At the ML-r2SCAN+rVV10 level, Im-3m Cs (111)/R-3 ZnGeO₃ (0001), coincidence cell 2 (remark: this method failed a lab check) shows a W_sep of 1.00 J m⁻². At the ML-r2SCAN+rVV10 level, Fm-3m Co₂FeGa (110)/I-42d CuGaSe₂ (110) (remark: this method failed a lab check) shows a W_sep of 1.83 J m⁻². At the ML-r2SCAN+rVV10 level, Fm-3m Pt(100) on Fdd2 Sr3As4(110) (remark: this method failed a lab check) shows a W_sep of 2.71 J m⁻². At the ML-r2SCAN+rVV10 level, Cmcm BaPd (010)/P-31c Ti₆O (0001) (remark: this method failed a lab check) shows a W_sep of 1.76 J m⁻². According to ML-r2SCAN+rVV10, Pm-3m HoRh (100)/Pm-3m SrTiO₃ (100), coincidence cell 2 (remark: this method failed a lab check) has a W_sep of 2.68 J m⁻². At the ML-r2SCAN+rVV10 level, Fm-3m CaF₂ (111)/R-3m KDyS₂ (10-14) (remark: this method failed a lab check) shows a W_sep of 0.58 J m⁻². At the ML-r2SCAN+rVV10 level, Fm-3m K₂SnCl₆ (110)/P-4m2 InGaP₂ (100) [zincblende (110)] (remark: this method failed a lab check) shows a W_sep of 0.38 J m⁻². At the ML-r2SCAN+rVV10 level, Fm-3m Rh(100) on R-3m CdCN2(01-12) (remark: this method failed a lab check) shows a W_sep of 1.48 J m⁻². At the ML-r2SCAN+rVV10 level, F-43m GaP (111)B/P6₃/mmc MoS₂ (0001) (remark: this method failed a lab check) shows a W_sep of 0.41 J m⁻². According to ML-r2SCAN+rVV10, P6₃mc ZnO (10-10)/Fd-3m Si (111) (remark: this method failed a lab check) has a W_sep of 2.32 J m⁻². At the ML-r2SCAN+rVV10 level, Cmme Pb2OClF(010) on P63/mmc WS2(0001) (remark: this method failed a lab check) shows a W_sep of 0.22 J m⁻². According to ML-r2SCAN+rVV10, Fm-3m HfO₂ (110)/F-43m GaP (110) (remark: this method failed a lab check) has a W_sep of 1.15 J m⁻². According to ML-r2SCAN+rVV10, Pbcn W₂C (101)/Pnma Nb₂C (011) (remark: this method failed a lab check) has a W_sep of 5.22 J m⁻². At the ML-r2SCAN+rVV10 level, R-3m LiPb(01-12) on I-42d CuInSe2(101), fit 2 (remark: this method failed a lab check) shows a W_sep of 0.88 J m⁻². According to ML-r2SCAN+rVV10, Pm-3m NdZn(110) on Pna21 CdP2(100) (remark: this method failed a lab check) has a W_sep of 1.57 J m⁻². At the ML-r2SCAN+rVV10 level, P6₃/mmc BaAgSb (0001)/I4₁/amd TiO₂ (112) (remark: this method failed a lab check) shows a W_sep of 0.80 J m⁻². At the ML-r2SCAN+rVV10 level, P6₃/mmc AuSn (10-11)/R-3m Sb (01-15), coincidence cell 2 (remark: this method failed a lab check) shows a W_sep of 0.98 J m⁻². According to ML-r2SCAN+rVV10, Fm-3m TiN (100)/C2/c Ta₂O₅ (100) (remark: this method failed a lab check) has a W_sep of 1.51 J m⁻². According to ML-r2SCAN+rVV10, I4₁md TaAs (001)/I4/mmm MoSi₂ (001) (remark: this method failed a lab check) has a W_sep of 4.65 J m⁻². At the ML-r2SCAN+rVV10 level, C2/m CuAl (11-2)/I4/mmm Bi₂O₂Se (101) (remark: this method failed a lab check) shows a W_sep of 1.40 J m⁻². According to ML-r2SCAN+rVV10, Pm-3m RbGeI₃ (110)/P3₁21 GeO₂ (10-11) (remark: this method failed a lab check) has a W_sep of 0.73 J m⁻². According to ML-r2SCAN+rVV10, Im-3m Ra (110)/Fddd Sc₂Te₃ (001) (remark: this method failed a lab check) has a W_sep of 1.22 J m⁻². At the ML-r2SCAN+rVV10 level, Fm-3m Cu (111)/P4₂/mnm TaO₂ (110) (remark: this method failed a lab check) shows a W_sep of 1.41 J m⁻². At the ML-r2SCAN+rVV10 level, P-43m Cu₃NbS₄ (100)/Pnnm RuP₂ (101) (remark: this method failed a lab check) shows a W_sep of 1.15 J m⁻².